Machine-learning estimates, not calculations

At the ML-predicted r²SCAN+rVV10 level, P63/mmc Ru(0001) on P4/nmm TaMoN(001) shows a work of separation W_sep of 2.7 J/m².